Output of a DFT surrogate.

| Compound | Space group | Functional | me* (DOS) [m0] |
|---|---|---|---|
| Y(OH)2Br | P21/m | ML-r2SCAN+rVV10 | 1.26 |
| YBiO3 | Pnma | ML-r2SCAN | 1.50 |
| NaInCl3 | C2 | ML-r2SCAN+rVV10 | 2.38 |
| K2Ni(CN)4 | P21/c | ML-r2SCAN | 9.7 |
| Mn(HSO4)2·H2O | P21/c | ML-r2SCAN+U | 0.51 |
| Cd2PbSiP4 | I-4 | ML-r2SCAN | 0.140 |
| La2Cr2GaCoS9 | P1 | ML-r2SCAN | 5.9 |
| Rb4BaU3O12 | Im-3m | ML-r2SCAN | 26.6 |